Machine-learning estimates, not calculations

cubic LaSn3(110)/antifluorite Na2O(110) junction by ML-predicted r²SCAN+rVV10 (remark: this method failed a lab check: work of separation) => interface separation energy 1.24 J/m²
cubic ZrRu(100)/hexagonal ZrB2(11-20) junction by ML-predicted r²SCAN+rVV10 => interface separation energy 4.74 J/m²
Ca(111) on NaTaO3(010) by ML-predicted r²SCAN+rVV10 (remark: this method failed a lab check: a work of adhesion's change between two substrates) => work of interfacial separation per unit area 1.07 J/m²
orthorhombic SrSi6N8(100)/cubic BaSe(100) junction by ML-predicted r²SCAN+rVV10 => interface separation energy 1.52 J/m²